Estimated by a model fitted to DFT

Calculations on an O interstitial beside N at an O site in monoclinic Ga2O3 with estimated HSE06 yield a binding energy of the pair in charge state -3 of -0.59 eV. With ML-estimated HSE06, we obtain for the first-neighbour pair formed by an interstitial K atom and Y substituting for Al in wurtzite AlN (space group P63mc) (remark: shallow levels aren't counted) a +1/-1 charge-state transition energy above the VBM of 5.31 eV. With estimated HSE06, we obtain for a single N interstitial in the first coordination shell of a single C atom replacing Ge in quartz-type GeO2 (remark: shallow levels aren't counted) a E_C − ε(-1/-2) of 0.11 eV. With estimated HSE06, we obtain for P at a site normally held by Ga as a nearest neighbour of Ge occupying one Zn site in InGaZnO4 (space group P2/m) (an ordered alloy) a Fermi-level-dependent binding energy at the valence band's top of -1.14 eV. Calculations on the La_Hf-K_i pair in monoclinic HfO2 (space group P21/c) with surrogate HSE06 yield a binding energy (positive if they attract) (La_Hf(-1) + K_i(+1) → La_Hf–K_i(0)) of 0.39 eV. With ML-r2SCAN, we obtain for migration of interstitial Co in Y2O3 (space group Ia-3) (bixbyite, charge 0) a diffusion barrier of 0.67 eV. Calculations on the first-neighbour pair formed by Ca at a site normally held by Al and Ta on the Al sublattice in alpha-Al2O3 (space group R-3c) with surrogate HSE06 (remark: shallow levels aren't counted) yield a transition level above valence band (+1/0) of 5.16 eV. Calculations on an O interstitial beside a Cu_i interstitial in rhombohedral perovskite LaAlO3 with ML-predicted HSE06 (remark: shallow levels aren't counted) yield a CBM-referenced depth of ε(+3/+2) of 4.8 eV.